Machine-learning estimates, not calculations

crystal & method & remark & work of interfacial separation [J/m2] \\
\hline
I4/mmm Ca₄Sb₂O (001) covered by Fm3̄m calcium fluoride (111) & ML-predicted r²SCAN+rVV10 & - & 0.5 \\
Fm3̄m sodium selenide (110) covered by Pm3̄m ScPd₃ (111) & ML-predicted r²SCAN+rVV10 & this method failed a lab check: work of separation & 1.2 \\
Pnma zirconium monogermanide (010) covered by Pm3̄m YMg (100) & ML-predicted r²SCAN+rVV10 & - & 2.3 \\
I4/mmm SrGa4(103) on C2/m Ni3Sn4(001) & ML-predicted r²SCAN+rVV10 & - & 1.6 \\
Fm-3m Co(110) on Fm-3m Pd(111) & ML-predicted r²SCAN+rVV10 & - & 4 \\
Imma BaAg₂ (011) covered by I4/mmm molybdenum disilicide (001) & ML-predicted r²SCAN+rVV10 & - & 1.8 \\
P-3m1 SiTe2(01-11) on R-3m Bi2Te3(0001) & ML-predicted r²SCAN+rVV10 & this method failed a lab check: work of separation & 0.2 \\
P2/c magnesium tungstate (110) covered by Cmcm zirconium disilicide (010) & ML-predicted r²SCAN+rVV10 & this method failed a lab check: work of separation & 1.8 \\
P6₃/mmc magnesium (0001) covered by P6₃/mmc hafnium (101̄1) & ML-predicted r²SCAN+rVV10 & - & 2.3 \\
I41md NbAs(103) on R-3c NdAlO3(10-14) & ML-predicted r²SCAN+rVV10 & this method failed a lab check: work of separation & 1.1 \\
Pm3̄m LaZn (110) covered by Im3̄m molybdenum (110) & ML-predicted r²SCAN+rVV10 & - & 3.1 \\
P2₁3 cobalt monosilicide (110) covered by I4/mcm pentatantalum trisilicide (110) & ML-predicted r²SCAN+rVV10 & - & 4 \\
P4₂/mnm CoGa₃ (001) covered by P6/mmm aluminum diboride (101̄1) & ML-predicted r²SCAN+rVV10 & - & 2.9 \\
P4/mmm PdHg (110) covered by P2₁3 cobalt monosilicide (100) & ML-predicted r²SCAN+rVV10 & - & 2.4 \\
P4/mmm iron platinum (001) covered by Pnma palladium monogermanide (111) & ML-predicted r²SCAN+rVV10 & - & 3.9 \\
Fd3̄m ZrMo₂ (111) covered by Pm3̄m PrCd (111) & ML-predicted r²SCAN+rVV10 & - & 3.8 \\
P6₃/mmc scandium oxysulfide (0001) covered by Im3̄m tantalum (110) & ML-predicted r²SCAN+rVV10 & this method failed a lab check: work of separation & 1.8 \\
Pmmn RuB2(110) on Fm-3m Co2MnSi(110) & ML-predicted r²SCAN+rVV10 & - & 4.2 \\
Pnma Ir₃Si₄ (100) covered by R3̄c Zr₃O (101̄1) & ML-predicted r²SCAN+rVV10 & - & 4.2 \\
Fm3̄m thorium (100) covered by Fm3̄m copper (110) & ML-predicted r²SCAN+rVV10 & - & 3.2 \\
Fm3̄m gold (100) covered by I4/mcm dihafnium silicide (211) & ML-predicted r²SCAN+rVV10 & - & 3.6 \\
P6₃/mmc titanium aluminum carbide 312 (0001) covered by Pm3̄m Ti₃AlC (100) & ML-predicted r²SCAN+rVV10 & - & 3.9 \\
P-3m1 PtSe2(0001) on P63/mmc Tb(0001) & ML-predicted r²SCAN+rVV10 & - & 2.5 \\
Fm-3m NdSe(100) on P-62m SrP(10-10) & ML-predicted r²SCAN+rVV10 & this method failed a lab check: work of separation & 1.1 \\
P6₃/mmc BaAgSb (0001) covered by P6/mmm YCu₅ (112̄1) & ML-predicted r²SCAN+rVV10 & this method failed a lab check: work of separation & 0.9 \\
Pm3̄m MgAg (110) covered by Fm3̄m gold (110) & ML-predicted r²SCAN+rVV10 & - & 2.6 \\
P6₃/mmc Nb₂AlC (0001) covered by I4₁/amd tin (110) & ML-predicted r²SCAN+rVV10 & - & 3.4 \\
R3̄ zinc hexafluorostannate (011̄2) covered by Fm3̄m zirconium dodecaboride (100) & ML-predicted r²SCAN+rVV10 & this method failed a lab check: work of separation & 1.1 \\
P6₃/mmc cadmium (0001) covered by I4/mmm diplatinum silicide (101) & ML-predicted r²SCAN+rVV10 & - & 2.1 \\
Pm3̄n V₃Sb (100) covered by Im3̄m vanadium (100) & ML-predicted r²SCAN+rVV10 & - & 4.4 \\
Immm Sr₂PdO₃ (001) covered by Pmmn Cu₃Al (021) & ML-predicted r²SCAN+rVV10 & this method failed a lab check: work of separation & 1.6 \\
Pnnm nickel diantimonide (101) covered by Pm3̄m BaNbO₃ (100) & ML-predicted r²SCAN+rVV10 & - & 1.3 \\